We used a machine-learned model to estimate what the named method would give for every value below; these are not calculations or measurements. Some random noise has been added.

Entry for the Li adatom and a single C atom replacing S on neighbouring sites in monolayer WS2: estimated HSE06 neutral-pair binding energy = about 2.4 eV.
Method: estimated HSE06; property: defect-pair binding energy (all species neutral, positive for attraction); structure: a pair of adjacent defects in SiC (P63mc) comprising the Fe_Si substitutional defect and Mo on the Si sublattice; value: 1.2 eV.
What does estimated HSE06 give for the pair stabilization energy (energy saved by combining two neutral defects into a neutral complex) of an interstitial N atom and one Ti atom in an interstitial position in adjacent positions in the zinc-blende GaP lattice? 3.26 eV.
The entry for a defect pair in rhombohedral LaAlO3 with a single C atom replacing O next to Pt on the La sublattice records the estimated HSE06 complex binding energy (sum of the two neutral formation energies minus that of the neutral pair) as about 1.55 eV.
For the 1NN complex of the Nb-on-W substitution with a single Mo interstitial in bulk 2H-WSe2, we find the estimated HSE06 association energy (energy released on pairing, with all species neutral) to be 1.8 eV.
If estimated HSE06 is used for the 1NN complex of Cl occupying one O site with F at an interstitial site in GeO2 (P3121), the resulting binding energy (energy released when two neutral defects form a neutral pair) is 3.1 eV.
This section concerns O on the F sublattice directly beside the Be-on-Ca substitution in CaF2 (remark: all defects neutral), whose pairwise binding energy in estimated HSE06 is 0.2 eV.
We consider a pair of adjacent defects in hafnon, HfSiO4 comprising a vacant O site and the Pd-on-Si substitution, for which the estimated HSE06 defect-pair binding energy (all species neutral, positive for attraction) is about 6.0 eV.
When the Ge monovacancy and substitutional H on the O site side by side in GeO2 (P3121) is treated with estimated HSE06, the defect binding energy (pair and separate parts all uncharged, positive means bound) is 3.5 eV.
The predicted pair stabilization energy (energy saved by combining two neutral defects into a neutral complex) for a complex of a single C atom replacing O and a single W interstitial at nearest-neighbour separation in fluorite CeO2, using estimated HSE06, is about 3.0 eV.
We consider Pt at a site normally held by Cu with a single P atom replacing Cu as its nearest neighbour in Cu2O (Pn-3m) (remark: all defects neutral), for which the estimated HSE06 defect-defect binding energy is about 1.3 eV.
As for a pair of adjacent defects in Hf0.5Zr0.5O2 in hafnia's polar orthorhombic form, with Hf and Zr in alternate (001) planes comprising the Br-on-O substitution and Cr at an interstitial site, the binding energy (separated minus paired, all defects neutral) with estimated HSE06 comes out at -0.8 eV.
[estimated HSE06] The neutral-pair binding energy (positive when the pair is more stable than its separate neutral parts) for the first-neighbour pair formed by substitutional Br on the O site and Sb at a site normally held by Cu in Cu2O (Pn-3m) is 1.5 eV.
What does estimated HSE06 give for the pair binding strength (energy by which the neutral pair lies below its separate neutral constituents) of the S adatom as a nearest neighbour of substitutional Cr on the W site in monolayer WSe2? 0.7 eV.
For a system consisting of Cl substituting for O adjacent to Nb at a site normally held by Zn in wurtzite ZnO, the estimated HSE06 binding energy (cost of moving the two defects far apart, all species neutral) is about -1.3 eV.
With estimated HSE06, the defect binding energy (pair and separate parts all uncharged, positive means bound) for rutile GeO2 with one Ru atom in place of a host Ge atom sitting right next to a vacancy on the O sublattice is 1.9 eV.
